| formula | space group | method | cohesive energy Ec including the spin-orbit interaction [eV/atom] |
|---|---|---|---|
| Sn₆SO₅ | C2/m | ML-r2SCAN+rVV10 | 4.20 |